Machine-learning estimates, not calculations

| crystal | theory | remark | result |
|---|---|---|---|
| Rh(001) on Mg-ended KMgF3(001) (cubic perovskite structure) | ML-estimated r2SCAN+rVV10 | this method failed a lab check: a work of adhesion's change between two substrates | interfacial cleavage energy 0.65 J/m^2 |
| TiS₃ (001) [P2₁/m]/MgCN₂ (011̄2) [R3̄m] stack | ML-estimated r2SCAN+rVV10 | - | work of separation (WoS) 0.4 J/m^2 |
| Yb (100) [Fm3̄m]/PaAs (100) [Fm3̄m] stack | ML-estimated r2SCAN+rVV10 | - | work of separation (WoS) 1.48 J/m^2 |
| SrNbO₃ (100) [Pnma]/Co₂FeAl (110) [Fm3̄m] stack | ML-estimated r2SCAN+rVV10 | - | work of separation (WoS) 2.78 J/m^2 |